Surrogate-model predictions for known or invented materials

When Ag12 F24 Li3 Mo1 (Fm-3m) is calculated with ML-DFT-r2SCAN, the volume is 13.8 A^3/atom.
We ran ML-DFT-r2SCAN on La25 Mo3 O48 (R-3) and found that its Fermi-level spin polarization magnitude is 91.0 %.